These calculated values have been blurred a little, so none is exact.

The approximate r2SCAN meta-GGA result for the pairing energy for (N_O–H_i)⁶⁺ formed from N_O⁵⁺ + H_i⁺ (positive if bound) of a H–N defect pair (H_i–N_O) in tetragonal GeO2 (remark: N_O–H_i(+6) can rearrange into a lower defect; N_O–H_i(+6) may not be converged; the host may rearrange around N_O–H_i(+6); N_O(+5) can rearrange into a lower defect; N_O(+5) may not be converged; the host may rearrange around N_O(+5)) is -0.95 eV.
Approximate HSE06 hybrid DFT predicts the energy to transfer the dopant from the In0.25Ga0.75As interior to the interface for the fluorine interstitial at the interface between In0.25Ga0.75As and the GaAs(001) substrate (2D concentration of 1.56×10¹⁴ atoms per cm²) to be about 0.02 eV.
The conduction band offset of KMgF3 with respect to LaOF that approximate r2SCAN+rVV10 with HSE06 band edges assigns to KMgF3 (100) deposited on LaOF (001) is 0.07 eV.
Estimated metastable (+/0) charge transition level above the VBM for a vacancy–N defect pair (Va_O–N_O) in rutile GeO2 (approximate r2SCAN meta-GGA): 3.02 eV.
For reference, the approximate r2SCAN meta-GGA energy to transfer the dopant from the InAs interior to the interface for the copper interstitial at the interface between InAs and the GaSb(001) substrate (2D concentration of 1.33×10¹⁴ atoms per cm²) is about -0.05 eV.
With the approximate PBE0 functional, the pairing energy for (Li_Zn–Mg_Zn)⁻ formed from Li_Zn⁻ + Mg_Zn⁰ (positive if bound) for a Mg–Li defect pair (Mg_Zn–Li_Zn) in InGaZnO4 (P2/m, ordered alloy structure) works out to about -0.24 eV.
